A fitted model's guesses (not simulated directly)

crystal, symmetry, case, method, remark, result
LaCuSe2, R-3m, Ni on Cu's site, ML-DD-RSH-CAM, further charges may be stable, charge-state transition level (+1/0) referenced to the VBM 1.4 eV
orthorhombic HfSi(210)/rhombohedral TlBiTe2(01-12), -, -, ML-r2SCAN+rVV10 with HSE06 band edges, this method failed a lab check, Schottky barrier Φn -0.3 eV
Sn2Be2As3P, "C2, No. 5", Al_Sn, ML-hybrid DFT (HSE06), further charges may be stable, charge-state transition level (0/-1) referenced to the VBM 0.0 eV
P-3m1 SiTe2(01-11) on P213 RuSi(100), -, -, ML-r2SCAN+rVV10, this method failed a lab check, work of separation 1.8 J/m²